# Predictions of a model fitted to DFT (not simulated directly)

Q: What does ML-DFT-r2SCAN give for the (110) surface of Ni5Ru (Pmmn)?
A: The E_surf is 2.4 J m-2.

Task: estimate the ML-r2SCAN with HSE06's shift result for a-Al25.1Si10.6K3.5O60.7 (remark: a learned potential made the glass; this method failed a lab check).
Answer: predicted Tauc band gap 5.9 eV

Task: estimate the ML-DFT-r2SCAN result for the (013) facet of ThLaSi (thorium lanthanum silicide) (No. 62).
Answer: workfunction 3.0 eV

Task: estimate the ML model of a dielectric-dependent hybrid with spin–orbit coupling result for the β-(In0.125Ga0.875)2O3–β-AlIn0.25Ga0.75O3 heterointerface, (−201) orientation, at the in-plane lattice constant of β-Al0.75Ga1.25O3 (remark: this method failed a lab check).
Answer: valence band offset ΔEv (positive if lower in β-AlIn0.25Ga0.75O3) 0.2 eV

Task: estimate the ML-r2SCAN+rVV10 with HSE06 band edges result for a tetragonal Cs2HgO2(001)/tetragonal Rb2CaH4(001) junction.
Answer: valence band offset ΔEv (positive if lower in Rb2CaH4) 0.3 eV

Q: What does ML-DFT-HSE06 give for Se2Li2C2S6 (C2/m)?
A: The predicted VBM–CBM gap is 1.6 eV.

Q: What does ML-r2SCAN+rVV10 give for monoclinic Pt5Se4(001) deposited on hexagonal Zr2N2S(0001) (remark: this method failed a lab check)?
A: The separation work is 0.8 J m-2.

Q: What does ML-DFT-HSE06 give for Y3PdGa5O14 (yttrium palladium gallium oxide) (No. 150)?
A: The predicted VBM–CBM gap is 3.8 eV.